Task: estimate the ML-r2SCAN result for Cu<sub>2</sub>ZrS<sub>3</sub> (P2<sub>1</sub>/m, monoclinic).
Answer: mean electron effective mass 0.96 electron masses

Task: estimate the ML-r2SCAN with HSE06 band edges result for the interface between V<sub>2</sub>C and AlGaSb<sub>2</sub>(110) (remark: this method failed a lab check).
Answer: electron barrier 0.32 eV